Estimates, from a fitted model

compound | ML-estimated refractive index
LiAsMo3O8 | 2.39
Na2Co2(SO4)3 | 1.61
K3BaHP2O8 | 1.58
Be3Al2Ge0.3Si5.7O18 | 1.57
MgTa2Cu3O9 | 2.15
Mg3Cr3SiAg2O15 | 2.11
H4IrClO4 (I4_1/a) | 1.90
Ca2ZnC2O7 | 1.69
Cs3MnPCO7 | 1.61
NaRb2InBr6 | 1.73
Cs14K2Zr3Pt3S20 | 2.09
Rb2Sr2Te3O12 (P212121) | 1.79
Na0.49K0.51I | 1.73
Na2NdH4ClO4 | 1.60
Rb2BaF4 | 1.42
Li3Al3Tl4Ge3O18 | 1.96
I2O6Pb | 2.11
K0.928Rb1.242Cs0.828YCl6 | 1.56
Hg0.949Ba2Cu0.5Cd0.5O4.02 | 2.21
Rb3P5O14 (Pbam) | 1.52
Cd2HgI4 | 2.25
PrGeTaS6 | 2.81
BaMg2O3 | 1.86
Na3ZrFePO7 | 1.73
Na2Mn2S3O12 | 1.56
CaZr(BO3)2 (R-3) | 1.81
TiIn6SiTe10S | 3.42
Rb2NiBr4 | 1.69
Li2MoO6H4 | 1.62
TbY0.02Sc0.98O3 | 2.09
Ba5Te8H6O24 | 1.88
TlAlTe2 | 3.33